ML estimates for real and hypothetical materials (not first-principles results)

Calculations on antisite Se on the Hg sublattice (Se_Hg) in tetragonal HgAl2Se4 (I-4) with ML-r2SCAN+rVV10 with HSE06 band edges (remark: further charges may be stable) yield a transition level above valence band (+1/0) of 0.7 eV.

With ML-DD-RSH-CAM, we obtain for interstitial Sc in YScOSe2 (P4/nmm) (remark: further charges may be stable) a transition level above valence band (+1/0) of 1.4 eV.

With ML-HSE06, we obtain for a H interstitial (H_i) in orthorhombic distrontium silicide (Pnma) (remark: further charges may be stable) a transition level above valence band (+1/0) of 0.6 eV.

Calculations on Zr incorporated on the Sr sublattice (Zr_Sr) in tetragonal Sr3Ga2O6 (I4/mmm) with ML-DD-RSH-CAM (remark: further charges may be stable) yield a transition level above valence band (+1/0) of 4.3 eV.

Calculations on P on S's site in AgHg2AlS4 (I-42m) with ML-r2SCAN with HSE06 band edges (remark: further charges may be stable) yield a transition level above valence band (+1/0) of 0.5 eV.

With ML-HSE06, we obtain for Nd incorporated on the Cd sublattice (Nd_Cd) in cubic ordered Mg0.25Cd0.75O (P-43m) (remark: further charges may be stable; 4f levels left out) a transition level above valence band (+1/0) of 1.8 eV.

Calculations on a Hf self-interstitial (Hf_i) in monoclinic Cu2HfS3 (P2_1/m) with ML-DD-RSH-CAM (remark: further charges may be stable) yield a transition level above valence band (+1/0) of 1.6 eV.

With ML-DD-RSH-CAM, we obtain for Al incorporated on the Zn sublattice (Al_Zn) in rhombohedral ZnPtF6 (R-3) (remark: further charges may be stable) a transition level above valence band (+1/0) of 4.7 eV.

With ML-DD-RSH-CAM, we obtain for As vacancy in Ca6Cd4Ge6As11P5 (P-1) (remark: further charges may be stable) a transition level above valence band (+1/0) of 0.4 eV.

With ML-HSE06, we obtain for antisite O on the P sublattice (O_P) in monoclinic Pb2(PO4)Cl (P2_1/c) (remark: further charges may be stable) a transition level above valence band (+1/0) of 1.3 eV.

Calculations on a Br monovacancy (V_Br) in tetragonal Cs5AgBr4 (I4/mmm) with ML-HSE06 (remark: further charges may be stable) yield a transition level above valence band (+1/0) of 1.4 eV.

With ML-HSE06, we obtain for Dy incorporated on the Ta sublattice (Dy_Ta) in orthorhombic aluminum tantalate (Pbcn) (remark: further charges may be stable; 4f levels left out) a transition level above valence band (+1/0) of 0.5 eV.

Calculations on Sb incorporated on the Te sublattice (Sb_Te) in B3 beryllium telluride with ML-HSE06 (remark: further charges may be stable) yield a transition level above valence band (+1/0) of 0.1 eV.

Calculations on Sn incorporated on the In sublattice (Sn_In) in monoclinic InAlTe3 (Cc) with ML-HSE06 (remark: further charges may be stable) yield a transition level above valence band (+1/0) of 0.8 eV.

With ML-HSE06, we obtain for a N self-interstitial (N_i) in cubic antiperovskite Sr3BiN (remark: further charges may be stable) a transition level above valence band (+1/0) of 0.5 eV.

With ML-r2SCAN with HSE06 band edges, we obtain for Bi incorporated on the Cd sublattice (Bi_Cd) in tetragonal cadmium germanium nitride (I-42d) (remark: further charges may be stable) a transition level above valence band (+1/0) of 2.0 eV.

With ML-DD-RSH-CAM, we obtain for Pm incorporated on the Ge sublattice (Pm_Ge) in half-Heusler NbCoGe (remark: further charges may be stable; 4f levels left out) a transition level above valence band (+1/0) of 0.2 eV.

With ML-HSE06, we obtain for a S monovacancy (V_S) in tetragonal Ag2MgGeS4 (I-4) (remark: further charges may be stable) a transition level above valence band (+1/0) of 0.7 eV.

With ML-HSE06, we obtain for Pt incorporated on the Tl sublattice (Pt_Tl) in monoclinic thallium tungstate (C2) (remark: further charges may be stable) a transition level above valence band (+1/0) of 1.8 eV.

With ML-HSE06, we obtain for an O monovacancy (V_O) in monoclinic MgZr2O5 (C2/c) (remark: further charges may be stable) a transition level above valence band (+1/0) of 4.4 eV.

Calculations on O incorporated on the P sublattice (O_P) in orthorhombic silicon diphosphide (Pbam) with ML-DD-RSH-CAM (remark: further charges may be stable) yield a transition level above valence band (+1/0) of 1.0 eV.

With ML-DD-RSH-CAM, we obtain for antisite O on the N sublattice (O_N) in orthorhombic Zn2AlO2N (Cmc2_1) (remark: further charges may be stable) a transition level above valence band (+1/0) of 4.4 eV.

With ML-HSE06, we obtain for Tm incorporated on the Dy sublattice (Tm_Dy) in tetragonal Dy2MgS4 (I-42d) (remark: further charges may be stable; 4f levels left out) a transition level above valence band (+1/0) of 0.0 eV.

With ML-r2SCAN+rVV10 with HSE06 band edges, we obtain for Nd incorporated on the Hg sublattice (Nd_Hg) in orthorhombic Ag2HgGeTe4 (Pmn2_1) (remark: further charges may be stable; 4f levels left out) a transition level above valence band (+1/0) of 0.5 eV.

With ML-r2SCAN with HSE06 band edges, we obtain for Si incorporated on the Ga sublattice (Si_Ga) in cubic ordered Ga0.25Al0.75P (P-43m) (remark: further charges may be stable) a transition level above valence band (+1/0) of 2.2 eV.

With ML-r2SCAN+rVV10 with HSE06 band edges, we obtain for F incorporated on the S sublattice (F_S) in monoclinic Sb2AsS2 (C2/m) (remark: further charges may be stable) a transition level above valence band (+1/0) of 0.6 eV.

Calculations on Sr incorporated on the Ag sublattice (Sr_Ag) in monoclinic AgCuCdSiS4 (Pc) with ML-r2SCAN with HSE06 band edges (remark: further charges may be stable) yield a transition level above valence band (+1/0) of 2.3 eV.

Calculations on a vanadium monovacancy (v_V) in trigonal Ba8Bi15VO48 (P312) with ML-HSE06 (remark: further charges may be stable) yield a transition level above valence band (+1/0) of 1.7 eV.

Calculations on a H interstitial (H_i) in cubic aluminum arsenide (F-43m) with ML-HSE06 (remark: further charges may be stable) yield a transition level above valence band (+1/0) of 1.1 eV.

With ML-r2SCAN with HSE06 band edges, we obtain for Cr incorporated on the Sn sublattice (Cr_Sn) in orthorhombic ordered Sn0.25Ge0.75O2 (Immm) (remark: further charges may be stable) a transition level above valence band (+1/0) of 1.0 eV.

With ML-HSE06, we obtain for Se on As's site in MgHgSn2As4 (I-4) (remark: further charges may be stable) a transition level above valence band (+1/0) of 0.5 eV.

With ML-DD-RSH-CAM, we obtain for As on Al's site in Be3Al2As4 (C2/c) (remark: further charges may be stable) a transition level above valence band (+1/0) of 0.6 eV.